Surrogate-model predictions

alpha-quartz GeO2, 1NN complex of Cr at an interstitial site with Se occupying one O site; ML-estimated HSE06; stabilization energy of the pair in Se_O(+2) + Cr_i(+2) → Se_O–Cr_i(+4) -1.66 eV
wurtzite AlN, gallium atom occupying a nitrogen site paired with a vacant nitrogen site; surrogate HSE06; defect-pair binding energy for Ga_N(+2) + v_N(+1) → Ga_N–v_N(+3) 0.24 eV
m-ZrO2, Lu occupying one Zr site adjacent to Si occupying one O site; estimated HSE06; binding energy at E_F = the host's own trapped hole's level 1.05 eV
bixbyite In2O3 (Ia-3), C on In's site next to Sn on In's site; ML-HSE06; binding energy when E_F lies at the conduction band's bottom 0.16 eV
α-Al2O3, Co at an interstitial site directly beside the La_Al substitutional defect; estimated HSE06; binding energy (positive if they attract) (La_Al(0) + Co_i(-1) + e⁻ → La_Al–Co_i(-2)) 0.65 eV
monoclinic HfO2, N occupying one O site as a nearest neighbour of Lu on the Hf sublattice; ML-estimated HSE06; complex binding energy for total charge -2 -0.42 eV
bromellite (BeO), Mg on Be's site next to interstitial F; estimated HSE06; binding energy associated with Mg_Be(0) + F_i(-1) → Mg_Be–F_i(-1) 0.8 eV
HfZrO4 (Pc), single Cu interstitial in the first coordination shell of an extra Be atom between lattice sites, an ordered alloy; estimated HSE06; fixed-charge binding energy (q = +1) 0.47 eV
h-BN (P63/mmc), Al-on-B substitution with substitutional O on the N site as its nearest neighbour; ML-HSE06; binding energy of the 0 complex 2.38 eV
bulk 2H-MoS2, complex of the Li_i defect and one Sr atom in place of a host Mo atom at nearest-neighbour separation; ML-HSE06; binding energy at E_F = the valence band's top 0.36 eV
bixbyite Y2O3, nearest-neighbor pair of Mg in place of one Y atom and Li replacing an Y atom; surrogate HSE06; association energy for Li_Y(0) + Mg_Y(-1) → Li_Y–Mg_Y(-1) 0.87 eV
orthorhombic Si2N2O, nearest-neighbor pair of a vacancy on the Si site and a Cd_Si substitution; ML-estimated HSE06; binding energy (positive if they attract) (Fermi level at mid-gap) -0.01 eV
zinc-blende InP, one Ta atom in place of a host In atom as a nearest neighbour of P at a site normally held by In; ML-predicted HSE06; defect-pair binding energy for P_In(0) + Ta_In(+1) → P_In–Ta_In(+1) 0.53 eV
zinc-blende GaP, nearest-neighbor pair of N at a P site and C substituting for Ga; ML-predicted HSE06; charge-neutral pair binding energy 0.56 eV
hafnon (HfSiO4), B on Si's site next to Mg on Si's site; ML-HSE06; equilibrium binding energy at the conduction band's bottom -0.52 eV
wurtzite GaN (P63mc), 1NN complex of F at an interstitial site with the Y_Ga substitutional defect; ML-estimated HSE06; binding energy when E_F lies at mid-gap 0.76 eV